ML estimates for materials that may not exist (not first-principles results):

## glassy (WO3)0.795(Al2O3)0.205
ML-r²SCAN+rVV10 results
remark: a learned potential made the glass
Young's modulus: 44.8 GPa

## KCuHfSeS2 (space group Cmcm)
ML-hybrid DFT (HSE06) results
electronic permittivity: 6.14